Approximate values from a learned model for possibly hypothetical materials (not first-principles results).

We ran ML-r2SCAN on hexagonal Co3 Ge1 V2 (P6$_3$/mmc) and found that its plasma frequency is 2.21 eV.